Neural-network predictions (not first-principles results)

When CoTcO3 (R-3) is calculated with ML-r2SCAN+U, the estimated bandgap is 1.7 eV.

When the titanium cobalt selenide Ti6CoSe2 (P-62m) is calculated with ML-DFT (PBEsol), the estimated bandgap is 0.0 eV.